Throughout this document, values are a machine-learned model's estimates of what the named functional would produce, not calculations or measurements. Some random noise has been added.

ML-r²SCAN | a single Li interstitial where Y₃Si₅ meets Ge(110) (remark: an idealized interface) | segregation energy (best interface site versus semiconductor bulk, negative values favour pile-up) | -0.8 eV
Modelling an interstitial O atom bound to a monovacancy with two Ge substituted in its first shell in diamond cubic Si (Fd-3m) (remark: all defects neutral) with ML-HSE, one finds that the stepwise interstitial binding energy is 2.43 eV.
The table lists the ML-HSE interstitial binding energy (relative to the existing neutral cluster and a distant neutral interstitial, positive if bound) for an interstitial W atom added to a complex of one vacancy and one Bi on adjoining lattice sites in Ge as 2.5 eV.
For a vacancy on the O sublattice paired with a Cr dopant on a La site in rhombohedral LaAlO₃ (R3̄c), ML-HSE gives the binding energy (positive if they attract) (between neutral defects) as 0.9 eV.
The entry for one Pt atom in an interstitial position located at the Si(100)/Hf₅Ge₃ boundary (remark: an idealized interface) records the ML-r²SCAN best-site segregation energy (interface minus semiconductor interior) as -2.5 eV.
